Crystal	Functional	Remark	Separation work [J m-2]
VH2(111) [Fm-3m]/TaN(11-20) [P-62m]	ML-r2SCAN+rVV10	this method failed a lab check	2.15